AlTa11Si24 [C2] / ML-r2SCAN / elastic shear modulus: 151 GPa
K2IrBr4Cl2 [C2/m] / ML-r2SCAN+rVV10 / m_h: 2.44 m0
phosphorus tin zirconium tellurium oxide glass (P0.39Sn0.36Zr0.17Te0.08O2.195) / ML-r2SCAN (remark: a learned potential made the glass) / static relative permittivity ε_r: 10.6
Sc5NaS8 [C2/m] / ML-r2SCAN / m_h: 0.90 m0
MgRbF3 [P6_3/mmc], Co_Mg defect / ML-r2SCAN with HSE06 band edges (remark: further charges may be stable) / transition level ε(0/1−) measured from the VBM: 7.43 eV
monolayer arsenene on Au(110) / ML-r2SCAN+rVV10 with HSE06 band edges (remark: this method failed a lab check) / electron injection barrier: 0.65 eV
SiYON glass (29.9 at.% Si, 8.9 at.% Y, 37.3 at.% O and 23.9 at.% N) / ML-HSE06 (remark: a learned potential made the glass) / estimated E_g including tail states: 4.48 eV
ScAcSrO4 [I4mm], Cl_O defect, in the growth limit that most favours this defect / ML-r2SCAN with HSE06 band edges (remark: further charges may be stable) / formation energy for E_F in the middle of the band gap: 0.03 eV
BaZr(PO4)2 [C2/m], (20-1) surface, from the bulk band edges / ML-r2SCAN+U / ionization potential: 8.28 eV
PbAuNd [P6_3/mmc] / ML-r2SCAN / ω_p: 2.69 eV
Ga4Ti4PaY [I4/mmm], (107) surface / ML-r2SCAN / WF: 3.89 eV
SnCe3 [Pm-3m], (100) surface / ML-r2SCAN / WF: 2.89 eV